Source of all values: a machine-learned model estimating the named method's output, not calculations or measurements. Some random noise has been added.

For a complex of an interstitial Ti atom and Cl on the O site in wurtzite ZnO, the E_b (neutral pair from neutral constituents, positive means attraction) expected from ML-predicted HSE06 hybrid DFT is about -0.7 eV.
When the sulfur–palladium complex (S_O–Pd_i) in A-La2O3 is treated with ML-predicted HSE06 hybrid DFT, the binding energy (positive if they attract) (between neutral defects) is about 0.22 eV.
Entry for Mo at an interstitial site at the buried interface of a-Dy2O3-covered SiGe (100) (remark: an idealized interface; a learned potential made the glass): ML-predicted r2SCAN meta-GGA segregation energy (dopant energy at the best interface site minus that inside the semiconductor) = -0.9 eV.
Modelling TiAl (101) on PtCoO2 (01-12) with a sheet density of 1.2e15 H atoms per cm² where the two meet (remark: this method has passed no lab check, and failed one on pairs that react) with ML-predicted r²SCAN+rVV10, one finds that the relaxed separation work (lower of the values for leaving the impurity on the film or on the substrate) is 2.0 J/m².
The predicted work of separation after relaxation for MoB2 (01-12) coated with CoAl (110), with 7.7 Cl atoms per square nanometre at the boundary (remark: not checked against measurements), using ML-predicted r2SCAN meta-GGA, is about 0.4 J/m².
With the ML-predicted HSE06 hybrid DFT functional, the binding energy E_b (positive if bound) for neutral defects for a B interstitial defect neighboring substitutional Sr in diamond-cubic germanium works out to 2.47 eV.
